Rough figures, taken from calculations and perturbed at random.

The entry for the junction between In0.375Al0.375Ga0.25P0.9375Sb0.0625 and Ge, strained to Ge (110) (remark: this method failed a lab check: barrier for electrons) records the approximate HSE06 with spin–orbit coupling electron barrier from In0.375Al0.375Ga0.25P0.9375Sb0.0625 into Ge as about -0.1 eV.
Within approximate r2SCAN+rVV10, the energy per unit area to separate the interface into unrelaxed slabs for the Ga (010)/monolayer MoTe2 junction comes to about 0.8 J m-2.
The approximate DFT-r2SCAN prediction for the 3D migration energy barrier E_m of vacancy-mediated Cu diffusion on the Ta sublattice in rocksalt TaC (Fm-3m) is 4.1 eV.
We consider an Y(Hf)-F(O) pair in monoclinic HfZrO4 (Pc, modeled as an ordered alloy), for which the approximate DFT-HSE06 pair binding energy for neutral defects (positive = bound) is about 5.23 eV.
[approximate DFT-r2SCAN] The partition energy ΔE_part (in Ge relative to in Si) for Tl in place of Ge or Si at the interface of Ge on Si(001) (1.69×10¹⁴ per cm²) is -0.61 eV.
For C49 ZrSi2 (010) grown on monoclinic As2Te3 (201) (remark: this method failed a lab check: work of separation), the work of separation (WoS) expected from approximate r2SCAN+rVV10 is 2.6 J m-2.
According to approximate DFT-r2SCAN, the ΔG_seg at grain boundaries for Ta alloyed with I (T = 650 K) equals about -1.1 eV.
In the approximate DFT-r2SCAN description of vacancy-mediated C diffusion on the O sublattice in monoclinic ZrO2 (P21/c, q = 0), the upper bound on the migration barrier in the (1 0 0) plane is about 2.64 eV.
The table lists the approximate DFT-r2SCAN segregation energy from bulk Ge for Ge on (001)-oriented Si0.25Ge0.75 with In occupying Ge or Si lattice sites at the interface (1.59×10¹⁴ atoms/cm²) (remark: the alloy is an ordered stand-in) as about 0.06 eV.
Approximate DFT-r2SCAN puts the ΔG_seg at grain boundaries for Cu alloyed with Bi (T = 600 K) at -0.8 eV.
Note on a V(O)-F(O) pair in bixbyite In2O3: pair binding energy for neutral defects (positive = bound) with approximate DFT-HSE06 is about -0.44 eV.
The approximate DFT-HSE06 pair binding energy for Mg(Al)^× + Y(Al)^× -> (Mg(Al)-Y(Al))^× (positive = bound) for an Y(Al)-Mg(Al) pair in sapphire (Al2O3) is about 0.39 eV.
The ΔG_seg at grain boundaries for Cu alloyed with Tl (T = 650 K), according to approximate DFT-r2SCAN, is -0.8 eV.
Result for a Lu(Hf)-Lu(Hf) pair in monoclinic HfO2 (P21/c), approximate DFT-r2SCAN level, minimum computed energy of the pair at 4.54 Å relative to the pair at its shortest separation (total charge -2): about -0.06 eV.
The approximate DFT-HSE06 functional places the E_c − ε(2-/3-) for Al vacancy in zinc-blende AlAs (F-43m) (remark: v_Al can rearrange into a lower defect) at 0.77 eV.
Approximate DFT-HSE06 ε(0/1-) − E_v for a V(Al)-Ca(Al) pair in AlN (remark: the host may rearrange around Ca_Al–v_Al(0); the host may rearrange around Ca_Al–v_Al(-1); Ca_Al–v_Al can rearrange into a lower defect): about 2.30 eV.
With exchange and correlation described by approximate DFT-HSE06, the metastable ε(4+/3+) − E_v for a N(O)-Mg(Zn) pair in monoclinic InGaZnO4 (P2/m, modeled as an ordered alloy) (remark: Mg_Zn–N_O(+4) has rearranged away from the named sites; Mg_Zn–N_O(+4) may not be converged) is about 0.97 eV.
